Surrogate-model predictions for known or invented materials.

RbBa2(N3)5 (P2/c), V on N's site / ML-r2SCAN with HSE06 band edges (remark: further charges may be stable) / (0/+1) level relative to the valence band maximum 2.4 eV
Bi2TeZr4(001) slab (I41/amd) / ML-RPBE / RPBE-calculated chlorine adsorption energy ΔE_Cl* -1.6 eV
BeFe2Ni2 (P-3m1) / ML-DFT (r2SCAN) / electron-phonon resistivity at 300 K 8 μΩ cm
Cu12GaNi12Sc (Fm-3m) / ML-DFT (r2SCAN) / formation energy per atom -0.1 eV per atom
1L ZrNCl supported on PdBi2 / ML-r2SCAN+rVV10 / work per unit area to rigidly separate the interface 0.3 J m⁻²
Cr7Co8SbN16 (P4/mmm) / ML-DFT (r2SCAN) / shear modulus 139 GPa
amorphous Fe41B16Ti43 at 2.210 g/cm³ / ML-r2SCAN+rVV10 (remark: a learned potential made the glass) / formation energy 0.0 eV per atom
AlO2(001) slab (P42/mnm) / ML-RPBE / RPBE-calculated adsorption energy E_ads for OH 1.4 eV
BaCa2As2 (P-3m1), Li on Ba's site / ML-r2SCAN+rVV10 with HSE06 band edges (remark: further charges may be stable) / (−1/0) level relative to the valence band maximum 0.3 eV
Al2Ni5Zn(001) slab (I4/mmm) / ML-DFT (r2SCAN) / r²SCAN adsorption energy of Cl -1.8 eV
CuEr4S3 (I-43d) / ML-DFT (r2SCAN) / shear modulus 46 GPa
Ag2InScTe4 (I-42m) / ML-r2SCAN+rVV10 / shear modulus 8 GPa